At the ML-r2SCAN+rVV10 level, a GdGaO3(001)/RuAl(110) stack, fit 4 (remark: this method failed a lab check) shows an ideal work of separation of 2.49 J m-2.

According to ML-r2SCAN+U, MgO8Si2V3 in Cmcm has a K0 of 176 GPa.

At the ML-r2SCAN level, In/Ba site exchange in BaIn3 in Pm-3m (charge: 0) shows an energy cost of swapping two nearby atoms of 1.56 eV.

At the ML-PBEsol+U level, C15H17ClO in P2_1 shows a low-frequency dielectric constant of 3.71.

According to ML-r2SCAN, CaGa2La2 in I4/mmm has a K0 of 41.4 GPa.

According to ML-r2SCAN, a nitrogen-for-oxygen substitution (NO) in Ga2O3 in C2/m (remark: further charges may be stable) has an ε(0/−1) − Ev of 2.90 eV.

According to ML-HSE06, Li5Mg7Zn16Cr7N31 in Pmn21 has an electronic dielectric constant of 6.35.

At the ML-r2SCAN+rVV10 with HSE06 band edges level, W(110) on Ti-ended PbTiO3(100) (tetragonal perovskite structure) shows a Schottky barrier height for electrons of 0.41 eV.

According to ML-r2SCAN+rVV10, PdPt2Se6 in I4cm has a Drude plasma frequency of 1.58 eV.

At the ML-r2SCAN level, BaLaScZn in Amm2 shows a K0 of 25.4 GPa.

At the ML-DD-RSH-CAM level, a carbon-for-arsenic substitution (CAs) in As4Mg in P4_12_12 (remark: further charges may be stable) shows an ε(0/−1) − Ev of 0.53 eV.

At the ML-r2SCAN level, CaO8Ta2Zr in Cmcm shows a formation energy of -3.33 eV per atom.

At the ML-HSE06 with spin–orbit coupling level, the ZnO/Al0.75In0.25N heterojunction on a (0001) AlN substrate (remark: this method failed a lab check) shows a band offset VBM(ZnO) − VBM(In0.25Al0.75N) of 0.28 eV.

At the ML-r2SCAN+rVV10 with HSE06 band edges level, a Cu(100)/BiTaO4(010) stack (remark: this method failed a lab check) shows a Schottky barrier height for electrons of 1.78 eV.

At the ML-RPBE level, the (20-1) surface of CaTi2O5 in C2 shows a DFT-RPBE OH adsorption energy of 1.34 eV.

At the ML-r2SCAN level, LaNbO4 in Cmc21 shows an electron effective mass m* of 1.71 m₀.

At the ML-r2SCAN level, Nb6TaW in P4/mmm shows a Drude plasma frequency of 7.52 eV.

At the ML model of a dielectric-dependent hybrid with spin–orbit coupling level, the β-In0.25Al0.75GaO3/β-Al1.25In0.5Ga0.25O3 heterojunction on a (010) β-Al1.5Ga0.5O3 substrate (remark: this method failed a lab check) shows a band offset VBM(β-Al0.75In0.25GaO3) − VBM(β-Al1.25In0.5Ga0.25O3) of 0.15 eV.

At the ML-r2SCAN level, Fe67Ca33 metallic glass (at.%) (remark: a learned potential made the glass; the modulus is about 15% above a fully relaxed glass's) shows a Young's modulus of 49.3 GPa.

At the ML-r2SCAN level, the (10-10) surface of CdPdTeO6 in P-31c (from the bulk band edges) shows an ionization energy of 7.61 eV.

According to ML-r2SCAN and HSE06, BeAlBO4 in Pnma has a low-frequency dielectric constant of 7.9.

At the ML-r2SCAN level, Y6La2O in P-3m1 shows a G of 26.0 GPa.

At the ML-HSE06 level, a (110)-oriented GaInN2OZn surface in Cc (from the bulk band edges) shows an ionization energy of 6.05 eV.

At the ML-r2SCAN with HSE06 band edges level, a ZrIr3 contact on SiGe(110) (remark: this method failed a lab check) shows a Schottky barrier height for electrons of 0.67 eV.